Approximate values from a learned model (not calculations).

ML-DFT-r2SCAN predicts that HfNi2Zn (Pmmm) has an ε_2^inter(1.5 eV) of 20.3.

ML-DFT-r2SCAN predicts that LaTm2Sn2 (I4/mmm) has an ε_2^inter(1.5 eV) of 17.7.

ML-r²SCAN+rVV10 gives La2Hg2BiSe2O (P2_1/c) an ε_2^inter(1.5 eV) of 4.49.

ML-DFT-r2SCAN gives ScFe7Co2Ag2 (I4/mmm) an ε_2^inter(1.5 eV) of 25.1.

ML-DFT-r2SCAN gives La2Ir2Si2Al (P-3m1) an ε_2^inter(1.5 eV) of 17.8.

ML-DFT-r2SCAN gives Ba9Sr3Al2V3Mo15 (Pmmm) an ε_2^inter(1.5 eV) of 21.3.

ML-DFT-r2SCAN gives Ho2CdAs6 (Amm2) an ε_2^inter(1.5 eV) of 18.6.

ML-DFT-r2SCAN predicts that MgHg2Ge (Cmc2_1) has an ε_2^inter(1.5 eV) of 35.3.